Estimates for ideal, clean interfaces

## tin(IV) fluoride (001)/zinc oxide (10-10) junction
ML-predicted r2SCAN+rVV10 results
W_sep: 0.3 J/m2

## calcium(111) on palladium monosilicide (011) (MnP type)
ML-predicted r2SCAN+rVV10 results
remark: this method has passed no lab check, and failed one on pairs that react
W_sep: 2.5 J/m2